A fitted model's guesses (not calculations)

When a neutral Ta vacancy in BiTa₇O₁₉ (P-6c2, no. 188) (Ta-rich growth conditions) is calculated with ML-DFT-r2SCAN, the formation enthalpy is 14.86 eV.